Surrogate-model predictions

At the ML-r2SCAN+rVV10 level, a CaAg(010)/Pt3Ge2(100) stack shows a work of separation W_sep of 2.87 J/m².
According to ML-r2SCAN+rVV10, Fd-3m LaPt2(111) on Pn-3m SiC2N4(111) (remark: this method failed a lab check: work of separation) has a work of separation W_sep of 1.84 J/m².
According to ML-r2SCAN+rVV10, a TiSi(210)/SrIn2O4(001) stack (remark: this method failed a lab check: work of separation) has a work of separation W_sep of 1.51 J/m².
At the ML-r2SCAN+rVV10 level, Im-3m Fe(111) on P63/mmc Ti2AlC(0001) shows a work of separation W_sep of 4.18 J/m².
At the ML-r2SCAN+rVV10 level, a NbIr3(111)/ScB2(10-11) stack shows a work of separation W_sep of 3.99 J/m².
At the ML-r2SCAN+rVV10 level, a Pd13Te3(100)/YSb(100) stack shows a work of separation W_sep of 2.5 J/m².
According to ML-r2SCAN+rVV10, a RuGa2(010)/CaMg2Bi2(10-11) stack has a work of separation W_sep of 1.36 J/m².
At the ML-r2SCAN+rVV10 level, a PdCoO2(01-12)/BaAg2(011) stack shows a work of separation W_sep of 1.61 J/m².
At the ML-r2SCAN+rVV10 level, a ScNi2(100)/NaH(100) stack (remark: this method failed a lab check: work of separation) shows a work of separation W_sep of 1.52 J/m².
According to ML-r2SCAN+rVV10, P63/mmc Mo2GaC(10-12) on Fd-3m SrPd2(110) has a work of separation W_sep of 2.69 J/m².
According to ML-r2SCAN+rVV10, P4/mmm TiAl(110) on I-42m Cu2CdSnTe4(103) (remark: this method failed a lab check: work of separation) has a work of separation W_sep of 1.81 J/m².
At the ML-r2SCAN+rVV10 level, a TiAl3(112)/Ti2InN(0001) stack shows a work of separation W_sep of 4.01 J/m².
According to ML-r2SCAN+rVV10, a CaCd2Sb2(0001)/AgCuS(001) stack has a work of separation W_sep of 0.99 J/m².
At the ML-r2SCAN+rVV10 level, a HoS(100)/K3OI(100) stack (remark: this method failed a lab check: work of separation) shows a work of separation W_sep of 1.36 J/m².
At the ML-r2SCAN+rVV10 level, Sn(100) on ZrO2(101) (tetragonal zirconia structure) (remark: this method failed a lab check: a work of adhesion's change between two substrates) shows a work of separation W_sep of 0.49 J/m².
According to ML-r2SCAN+rVV10, an AgYTe2(001)/LaBO3(101) stack has a work of separation W_sep of 0.98 J/m².
According to ML-r2SCAN+rVV10, a Co2B(110)/MnIr(101) stack has a work of separation W_sep of 4.31 J/m².
According to ML-r2SCAN+rVV10, a LaZn(110)/Al(110) stack has a work of separation W_sep of 2.01 J/m².
At the ML-r2SCAN+rVV10 level, Fm-3m Co2FeAl(100) on I4/mmm VNi3(001) shows a work of separation W_sep of 5.15 J/m².
At the ML-r2SCAN+rVV10 level, a HfB2(10-11)/IrO2(100) stack shows a work of separation W_sep of 4.3 J/m².
At the ML-r2SCAN+rVV10 level, Pm-3m BaNbO3(110) on P4/nmm ThOS(001) (remark: this method failed a lab check: work of separation) shows a work of separation W_sep of 1.18 J/m².
According to ML-r2SCAN+rVV10, a Co2FeAl(110)/Co2MnGa(110) stack has a work of separation W_sep of 5.58 J/m².
According to ML-r2SCAN+rVV10, a Pt3Ge2(001)/K2PtS2(011) stack (remark: this method failed a lab check: work of separation) has a work of separation W_sep of 0.62 J/m².
At the ML-r2SCAN+rVV10 level, a ZrTe(10-10)/NbIr(110) stack shows a work of separation W_sep of 2.2 J/m².
At the ML-r2SCAN+rVV10 level, a Hf2Si(101)/CaCl2(100) stack (remark: this method failed a lab check: work of separation) shows a work of separation W_sep of 0.83 J/m².
According to ML-r2SCAN+rVV10, P42/mnm TaO2(100) on Fm-3m Rh2P(111) has a work of separation W_sep of 1.27 J/m².
At the ML-r2SCAN+rVV10 level, a Xe(111)/Si(110) stack shows a work of separation W_sep of 0.19 J/m².
At the ML-r2SCAN+rVV10 level, a Rb2S3(010)/KF(100) stack shows a work of separation W_sep of 0.31 J/m².
According to ML-r2SCAN+rVV10, Cmcm BaPd(010) on P63mc MgTe(10-10) (remark: this method failed a lab check: work of separation) has a work of separation W_sep of 1 J/m².
According to ML-r2SCAN+rVV10, a Ni3N(0001)/Cu2CdSnS4(001) stack (remark: this method failed a lab check: work of separation) has a work of separation W_sep of 2.07 J/m².
According to ML-r2SCAN+rVV10, a Ni3B(010)/Pd(111) stack has a work of separation W_sep of 4.17 J/m².
At the ML-r2SCAN+rVV10 level, a V(100)/Mg3NF3(100) stack (remark: this method failed a lab check: work of separation) shows a work of separation W_sep of 2.61 J/m².